Estimates, from a fitted model

ML-estimated ionization energy [electronvolts]:
Zn2GaTaN4 | 6.34
EuCa$_{2}$P$_{2}$ | 2.95
S3As16 | 5.64
ZrS0.7Se1.3 | 6.42
CdKN$_{3}$C$_{3}$O$_{3}$ | 7.31
CH$_{5}$N$_{2}$SeBr$_{3}$ | 6.36
TlRbCl$_{4}$ | 8.50
SbBr$_{2}$ | 6.21
BeLi$_{4}$N$_{2}$ | 3.67
Zr$_{0.837}$Cs$_{0.093}$S$_{2}$ | 6.16
CaBaSF | 4.13
Cs$_{2}$Si$_{0.8}$Sn$_{0.2}$Sb$_{2}$ | 2.95
In$_{0.78}$Ga$_{0.22}$P | 5.71
AgHoSeF | 5.65
Cl$_{2}$HLa | 7.93
Sr$_{0.25}$Ba$_{0.75}$O | 3.82